Estimates, from a fitted model

# ML-estimated heat of formation [eV/atom]; ML-estimated elastic modulus [GPa]; ML-estimated modulus of compression [GPa]
SmIO | -2.99, 56, 38.2
TlCu1.8Fe0.2Se2 | -0.27, 41, 40.4
MnCl4 | -0.97, 20, 12.5
AgNb | 0.13, 150, 148
YNi3Tl9 (space group R32, no. 155) | -0.09, 63, 62
Hg2Tl3PbCl7 | -0.98, 22, 22.4
GeHg3 | 0.08, 17, 41.5
Sr2YCo3O7 (space group Pmmm) | -2.36, 170, 120
MnAg2SnS4 | -0.51, 42, 52
CoBr3 | -0.59, 23, 14.9
Tl3Co5 | 0.23, 90, 95
V1.93Bi0.07O3 | -2.50, 210, 189
Rb2BaH2Br2O8 | -1.17, 33, 25.8
Ga6Bi2 | -0.01, 51, 44.1
Re3S7Br7 | -0.44, 27, 17.0
GdO (space group Fm-3m, no. 225) | -3.13, 200, 151